Surrogate-model predictions

compound & functional & remark & result \\
\hline
MgB2(10-11) [P6/mmm] deposited on RuO2(101) [P4_2/mnm] & ML-predicted r2SCAN+rVV10 & - & interface separation energy 3.6 J/m² \\
P63/mmc Tl(0001) on R-3m UO2F2(0001) & ML-predicted r2SCAN+rVV10 & this method failed a lab check: work of separation & interface separation energy 0.5 J/m² \\
R-3m Bi(01-12) on Cmcm CaTi2O4(010) & ML-predicted r2SCAN+rVV10 & - & interface separation energy 1.4 J/m² \\
LiPd(0001) [P-6m2] deposited on CaF2(111) [Fm-3m] & ML-predicted r2SCAN+rVV10 & this method failed a lab check: work of separation & interface separation energy 0.7 J/m² \\
ZrGe(110) [Pnma] deposited on InGaP2(112) [P-4m2] [zincblende (110)] & ML-predicted r2SCAN+rVV10 & this method failed a lab check: work of separation & interface separation energy 1.7 J/m² \\
Mo3Ga(100) [Pm-3n] deposited on Ba3Nb2O8(01-12) [R-3m] & ML-predicted r2SCAN+rVV10 & this method failed a lab check: work of separation & interface separation energy 1.2 J/m² \\
P63/mmc LiO(10-10) on I-42d CuAlS2(101) & ML-predicted r2SCAN+rVV10 & - & interface separation energy 0.3 J/m² \\
Pt3Sn(111)/TaN-terminated TaN(10−11) (tungsten carbide type) & ML-predicted r2SCAN+rVV10 & this method has passed no lab check, and failed one on pairs that react & work of interfacial separation per unit area 2.8 J/m² \\
ZrRh3(111) [Pm-3m] deposited on V3Ge(100) [Pm-3n] & ML-predicted r2SCAN+rVV10 & - & interface separation energy 4.5 J/m² \\
W(110) [Pm-3n] deposited on Ti(10-10) [P6_3/mmc] & ML-predicted r2SCAN+rVV10 & - & interface separation energy 5.2 J/m² \\
Re(0001)/fluorite-type BaF2(111) & ML-predicted r2SCAN+rVV10 & this method failed a lab check: a work of adhesion's change between two substrates & work of interfacial separation per unit area 0.7 J/m² \\
Fm-3m RaF2(111) on R-3 NiTiO3(0001) & ML-predicted r2SCAN+rVV10 & - & interface separation energy 1.7 J/m² \\